To the reader: each result here is what a machine-learned model estimates the named functional would give, not a calculation or measurement. Some random noise has been added.

For the interfacial work of separation of Os(0001) on NiGe(111) (MnP structure) with 11.4 Al atoms per square nanometre trapped beneath the film (remark: this method has passed no lab check, and failed one on pairs that react), ML-estimated r2SCAN+rVV10 yields 2.9 J/m2.
The ML-estimated HSE06 neutral-pair binding energy for an interstitial Mn atom immediately neighbouring a single Ag interstitial in HfZrO4 (Pc) is about 0.3 eV.
For the segregation energy per atom (most stable interface position minus a position inside the semiconductor) for the N_Si substitutional defect sitting between the Ti3Pt5 (relaxed from COD 1522192) film and the Si(111) surface (remark: an idealized interface), the ML-estimated r2SCAN value is -1.5 eV.
With the ML-estimated HSE06 functional, the pair stabilization energy (energy saved by combining two neutral defects into a neutral complex) for a vacancy on the P sublattice with Ag on the In sublattice as its nearest neighbour in zinc-blende InP works out to 1.8 eV.
For Pd(001) bonded to ZrO2(110) (polar orthorhombic hafnia structure) with 10.8 atoms of F per square nanometre in between (remark: this method failed a lab check: a work of adhesion's change between two substrates), the work of adhesion (energy per area to part the interface into relaxed surfaces, leaving the impurity where the energy is lower) expected from ML-estimated r2SCAN+rVV10 is about 1.9 J/m².
If ML-estimated r2SCAN+rVV10 is used for the Ir(111)/rhenium diboride-type ReB2(10-10) boundary decorated with Cl at an areal density of 12.7 nm^-2 (remark: this method has passed no lab check, and failed one on pairs that react), the resulting relaxed film-substrate work of separation is about 1.0 J/m².
Question: For the defect in Si (Fd-3m) made by adding the Cu_i defect to the B4V complex (remark: all defects neutral), what is the binding energy of the added interstitial in ML-estimated HSE06? Answer: about 2.12 eV.
The ML-estimated r2SCAN functional places the interfacial segregation energy (energy at the preferred interface site, taking the semiconductor interior as zero) for the Al_i defect at the junction of BaGe and Si(001) (remark: an idealized interface) at -2.0 eV.
The bulk-to-interface segregation energy that ML-estimated r2SCAN assigns to the S_i defect at an interface site in the amorphous Zn0.7Zr0.3O1.3/Si(001) stack (remark: an idealized interface; a learned potential made the glass) is -1.6 eV.
Density functional theory with ML-estimated r2SCAN puts the dopant segregation energy for the Al-on-Si substitution at the boundary between Si(110) and a film of Ag (fcc) (remark: an idealized interface) at about -0.92 eV.
Within the ML-estimated HSE06 approximation, the binding energy for the Ru_Ge substitutional defect directly beside one Ag atom in place of a host Si atom in SiGe, ordered as zinc blende (the real alloy is random) (remark: all defects neutral) takes the value 0.3 eV.
We report the ML-estimated r2SCAN interfacial segregation energy (energy at the preferred interface site, taking the semiconductor interior as zero) for one Sn atom in place of a host Si atom where SrSi (relaxed from COD 1538529) meets SiGe(110) (remark: an idealized interface) as -1.24 eV.
Evaluating the defect-pair binding energy (all species neutral, positive for attraction) for Cd on the Sn sublattice paired with As occupying one O site at nearest-neighbour distance in SnO2 (P42/mnm) with ML-estimated HSE06 gives 3.4 eV.
ML-estimated r2SCAN puts the segregation energy (dopant energy at the best interface site minus that inside the semiconductor) for the B interstitial at the interface that Si(111) forms with Lu (remark: an idealized interface) at about -3.8 eV.
